A fitted model's guesses (not calculations)

tetragonal CaV2SiGe (P4/nmm) by ML-r2SCAN => single-crystal elastic constant C12 68 GPa
BeB2C8N8 (P-3m1) by ML-r2SCAN+rVV10 => single-crystal elastic constant C12 19 GPa
Sr4La2Ga4S13 (R-3) by ML-r2SCAN => single-crystal elastic constant C12 31 GPa
tetragonal La2Ir4SbFe3 (P-4m2) by ML-r2SCAN => single-crystal elastic constant C12 114 GPa
SnRhPdGe2 (I-4m2) by ML-r2SCAN => single-crystal elastic constant C12 99 GPa
tetragonal La2SbPt4Al3 (P-4m2) by ML-r2SCAN => single-crystal elastic constant C12 84 GPa
Ge2P2Se5 (P-3m1) by ML-r2SCAN+rVV10 => single-crystal elastic constant C12 30 GPa
Mg3RhPt2In2Co (Amm2) by ML-r2SCAN => single-crystal elastic constant C12 93 GPa
rhombohedral Cs2Cd4SiPtAu2 (R3m) by ML-r2SCAN => single-crystal elastic constant C12 30 GPa
tetragonal MnTaIr6 (P4/mmm) by ML-r2SCAN => single-crystal elastic constant C12 158 GPa
monoclinic Ba2Ge2S2NO (Pm) by ML-r2SCAN+rVV10 => single-crystal elastic constant C12 36 GPa
monoclinic CaLaMn2O6 (Pm) by ML-r2SCAN+U => single-crystal elastic constant C12 129 GPa
monoclinic Sc2Ru2Mg (P2/m) by ML-r2SCAN => single-crystal elastic constant C12 76 GPa
tetragonal Hf9ScTa4N6O2 (P4/mmm) by ML-r2SCAN => single-crystal elastic constant C12 149 GPa
monoclinic BiCu3O4 (P2_1/c) by ML-r2SCAN+rVV10 => single-crystal elastic constant C12 70 GPa
tetragonal SmAuGa3 (I4mm) by ML-r2SCAN => single-crystal elastic constant C12 62 GPa